Compound	Symmetry	Theory	K0 [GPa]
Nd2(SO4)3	C2/c	ML-r2SCAN meta-GGA	58